# Predictions of a model fitted to DFT for materials that may not exist (not first-principles results)

ML-r2SCAN+rVV10 run on Fm-3m Th(100)/4H SiC(11-20) interface finished: shortest distance across the interface = 2.41 Å